Please note that all values here are machine-learned estimates of the indicated method's results, not actual calculations or measurements. Some random noise has been added.

The estimated r2SCAN segregation energy per dopant atom for the Ti2N/Si(001) heterointerface hosting Te occupying one Si site (remark: an idealized interface) is about -2.57 eV.
What does estimated r2SCAN give for the interfacial segregation energy of the YS/Si(111) heterointerface hosting a single P atom replacing Si (remark: an idealized interface)? -1.01 eV.
The estimated r2SCAN+rVV10 data give the relaxed film-substrate work of separation for the Fe(110)/Co-ended FeSi-type CoSi(111) stack with 6.0 atoms/nm² of N between the layers (remark: this method has passed no lab check, and failed one on pairs that react) as 2.32 J/m².
Question: For the nearest-neighbour pair of an empty O lattice site and a single C interstitial in anatase TiO2, what is the neutral-pair binding energy (positive when the pair is more stable than its separate neutral parts) in estimated HSE06? Answer: 2.2 eV.
Question: For interstitial Ag at the plane of contact between Yb (fcc) and Ge(111) (remark: an idealized interface), what is the interface segregation energy (lowest-energy interface site minus semiconductor bulk site) in estimated r2SCAN? Answer: about -2.1 eV.
The estimated HSE06 value of the total binding energy (energy released on assembling the neutral cluster from isolated neutral defects) for a vacancy decorated with one N and two In on adjacent substitutional sites in Ge is about 3.5 eV.
Applied to the Pt(111)/fluorite-type CeO2(111) stack with N at an areal density of 6.7 nm^-2 between the layers (remark: not checked against measurements), estimated r2SCAN gives the relaxed work of separation as 0.5 J/m².
Within estimated HSE06, the neutral complex binding energy for the nearest-neighbour configuration of substitutional In on the Mo site and a vacancy on the Mo sublattice in monolayer MoS2 comes to 1.1 eV.
Note on H on the O sublattice directly beside F at an interstitial site in HfO2 (Pca21): association energy (energy released on pairing, with all species neutral) with estimated HSE06 is 2.56 eV.
For the interface between Ir(001) and Ni2Si(210) (Co2Si structure) containing 1.1e15 atoms/cm² of Mn (remark: not checked against measurements), the impurity-modified work of separation at the estimated r2SCAN level of theory is about 4.2 J/m2.
In estimated r2SCAN, the relaxed film-substrate work of separation associated with the Au(111)/rutile-type RuO2(110) interface after the addition of Cr at 1/2 monolayer coverage (remark: not checked against measurements) is 1.1 J/m².
At the estimated HSE06 level, the binding energy (separated minus paired, all defects neutral) for a complex of a vacancy on the W sublattice and an added Pd atom on top of the layer at nearest-neighbour separation in monolayer WSe2 is 3.76 eV.
At the estimated HSE06 level, the binding energy (cost of moving the two defects far apart, all species neutral) for a complex of a single Na interstitial and an extra Zn atom between lattice sites at nearest-neighbour separation in zinc-blende ZnS is 0.69 eV.
Note on an overlayer of Mo(110) on tetragonal zirconia-type ZrO2(101) with F at a dose of 7.3e14 cm^-2 at the buried interface (remark: not checked against measurements): relaxed separation work with estimated r2SCAN is 1.4 J/m2.
The incremental interstitial binding energy for a single W interstitial bound to the Se2V complex in silicon (remark: all defects neutral), according to estimated HSE06, is 2.3 eV.
Estimated total association energy (energy released when the vacancy and all dopants come together, all species neutral) for a dopant-vacancy complex of composition Si2BV in germanium (estimated HSE06): -0.30 eV.
For a system consisting of one Li atom in an interstitial position immediately neighbouring Li occupying one Ce site in fluorite CeO2, the estimated HSE06 complex binding energy (sum of the two neutral formation energies minus that of the neutral pair) is 4.2 eV.
Going by estimated r2SCAN, the bulk-to-interface transfer energy (dopant energy at the best interface site minus that in the semiconductor) for the As_Si substitutional defect at the interface between Sb (arsenic type) and Si(001) (remark: an idealized interface) should be -0.1 eV.
